A fitted model's guesses for known or invented materials (not first-principles results):

Within an ML model of a dielectric-dependent hybrid with spin–orbit coupling, the K₀.₅Ag₀.₅Nb₀.₇₅Sb₀.₂₅O₃/PbTiO₃ heterojunction (substrate: K₀.₅Ag₀.₅TaO₃(001)) (remark: this method failed a lab check) is found to have a VBO (first layer relative to the second layer) of -1.01 eV.

the Ba₀.₅Sr₀.₅HfO₃/K₀.₅Ag₀.₅NbO₃ heterojunction (substrate: SrTiO₃(001)) was studied in an ML model of a dielectric-dependent hybrid with spin–orbit coupling (remark: this method failed a lab check), where its VBO (first layer relative to the second layer) equals -0.74 eV.

Within ML-r2SCAN+rVV10, a MgI₂(0001)/YFeO₃(110) junction (remark: this method failed a lab check) is found to have a work per unit area to separate the interface into two free surfaces of 0.27 J m⁻².

Within ML-r2SCAN meta-GGA, the TiNi₃/AlN(10-10) interface is found to have an energy per unit interface area of 2.23 J m⁻².

Within ML-r2SCAN+rVV10, the interface between Ir(001) and 4H-structured SiC(10−10) (remark: this method failed a lab check) is found to have a reversible work per unit area to separate the interface into two free surfaces of 4.33 J m⁻².

Within ML-r2SCAN+rVV10, amorphous In76Si15Zr9 oxide (remark: a learned potential made the glass) is found to have a formation energy relative to the pure elements of -2.17 eV per atom.

the YIr₂/Si(111) interface, with Au segregated at the interface was studied in ML-r2SCAN with HSE06 band edges (remark: this method failed a lab check), where its barrier height ΦBn equals 0.53 eV.

Within ML-r2SCAN meta-GGA, the (110) surface of B4 H1 Li1 Mg3 Sn1 in No. 119 is found to have a vacuum work function of 3.60 eV.

Within ML-r2SCAN meta-GGA, Nb1 O1 Sc1 Zr2 in No. 123 is found to have a bulk elastic modulus of 140 GPa.

Within ML-HSE06 hybrid DFT, Cd1 F15 Ga1 Na1 Y3 in No. 160 is found to have an electronic contribution to the dielectric constant of 2.17.

Within ML-r2SCANh, ordered Ba₆Sn₀.₇₅Ge₀.₂₅O₈ in No. 2 is found to have an E_f of -2.64 eV per atom.

Al1 Cu2 In1 Na1 Sn2 in No. 8 was studied in ML-r2SCAN+rVV10, where its estimated Eg equals 0.00 eV.

The (0001) surface of Ba4 N5 in No. 194 was studied in ML-DFT (PBEsol), where its vacuum work function equals 2.28 eV.

Within ML-r2SCAN meta-GGA, the (010) surface of O2 Sr1 Zn1 in No. 59 is found to have an ionisation energy of 4.26 eV.

TiCr3Bi3S7 in P-3m1 was studied in ML-r2SCAN+D4, where its elastic shear modulus equals 24.3 GPa.

Within ML-r2SCAN+rVV10, ZnGaAlTe2Se2 in C2 is found to have a bulk elastic modulus of 41.5 GPa.

BaZn5 in Cmcm was studied in ML-r2SCAN meta-GGA, where its estimated Eg equals 0.00 eV.

a PdCoO₂(0001)/SnO₂(101) junction, coincidence cell 2 was studied in ML-r2SCAN+rVV10 (remark: this method failed a lab check), where its work per unit area to separate the interface into two free surfaces equals 3.20 J m⁻².

Bi1 Cr1 Cu1 Ge1 O7 in No. 3 was studied in ML-r2SCAN+U, where its elastic shear modulus equals 74 GPa.

Within ML-r2SCAN meta-GGA, Bi1 Pb1 Ti6 in No. 38 is found to have a room-temperature resistivity of 121 μΩ cm.

a film of a-Zn₀.₉Be₀.₁O₁.₀₅ on 4H-SiC was studied in ML-r2SCAN with hybrid band edges (remark: a learned potential made the glass; this method failed a lab check), where its CBO (insulator relative to the semiconductor) equals -1.65 eV.

Within ML-HSE06 on a learned potential's paths, vacancy-mediated oxygen self-diffusion in O6 Pb1 Si2 in No. 162 (ion charge: -2, path: the easiest) is found to have a barrier height for migration of 1.52 eV.

Within ML-r2SCAN with HSE06's shift, a-Zr–Si–P–S (47 at.% Zr, 5 at.% Si, 24 at.% P and 24 at.% S) (remark: a learned potential made the glass; this method failed a lab check) is found to have an estimated optical band gap Eg from the Tauc plot of 2.69 eV.

Within ML-HSE06 with spin–orbit coupling, the AlAsSb (68.75% Sb)/HgCdSe (62.5% Hg) heterojunction (substrate: GaAs(001)) (remark: this method failed a lab check) is found to have a CBO (second layer relative to the first layer) of -1.13 eV.